{"compound": "La2InCuBi2S8", "space_group": "P2_1", "system": "(001) facet", "method": "ML-RPBE", "adsorption energy of H by RPBE [eV]": 0.43}
{"compound": "Ho3ZrAl4Co3", "space_group": "P-6c2", "system": "(10-11) surface", "method": "ML-RPBE", "adsorption energy of OOH by RPBE [eV]": 1.76}
{"compound": "Ta-Nb-In compound Ta4NbIn", "space_group": "C2/m", "system": "(22-1) facet", "method": "ML-RPBE", "adsorption energy of H by RPBE [eV]": -0.92}
{"compound": "ZrW2Co", "space_group": "P4/nmm", "system": "(001) surface", "method": "an ML model of the study of adsorption in HSE06 (starting from r²SCAN's structures)", "adsorption energy of H by HSE06 [eV]": -0.69}